Estimates, from a fitted model

# ML-estimated band gap energy [eV]; ML-estimated average volume per atom [Å³ per atom]
PrH4Br2O2 | 5.30 15.1
Ba3Tl2S9P2 | 2.96 27
Ce4S3Br4 | 1.92 28
NaZn2BCl2O3 | 6.17 18.7
LaMnSeI3 | 2.78 35
Ni1.6Mn0.4Te3O8 | 3.34 14.1
NaCr0.6Fe0.4O2 | 1.91 10.5
Cd0.1Zn0.9S (space group F-43m, cubic) | 3.42 20